Machine-learning estimates, not calculations

TiTe₂(0001) [P3̄m1] with a Nb₄AlC₃(0001) [P6₃/mmc] overlayer
functional: ML-r2SCAN+rVV10
W_sep: 1.86 J m⁻²

CdS(0001)B [P6₃mc] with a CaAgAs(101̄0) [P6̄2m] overlayer
functional: ML-r2SCAN+rVV10
W_sep: 1.35 J m⁻²